Predictions of a model fitted to DFT for possibly hypothetical materials (not calculations):

Q: What does ML-r²SCAN on a learned potential's paths give for interstitial Na (Na_i) diffusion in In3Na5O10Sc2 (R-3m) (path: the easiest)?
A: The diffusion barrier is 0.5 eV.

Q: What does ML-HSE06 on a learned potential's paths give for Vac_Ca migration in CaP4 (P2_1/c) (ion charge: 2, path: the easiest)?
A: The diffusion barrier is 1.2 eV.